ML estimates for known or invented materials (not simulated directly)

Calculations on Ru3Nd2Si4 (Cmcm) with ML-r2SCAN meta-GGA yield an average linear thermal expansion coefficient at room temperature of 8.0 10⁻⁶/K.
Calculations on a (001) slab of cuprorivaite (CuCaSi4O10) (from the bulk band edges) with ML-HSE06 hybrid DFT yield an ionisation energy of 5.91 eV.
With an ML model of a dielectric-dependent hybrid + SOC, we obtain for NaSbO3/Ba0.5Sr0.5TiO3 on a (001) LSAT substrate (remark: this method failed a lab check) a conduction band step from NaSbO3 to Ba0.5Sr0.5TiO3 of 0.93 eV.
Calculations on U on Bi's site in CsBiUO6 (Imma) (in the growth that favours it most) with ML-r²SCAN with HSE06 band edges (remark: further charges may be stable) yield a defect formation energy E^f for a mid-gap Fermi level of -0.31 eV.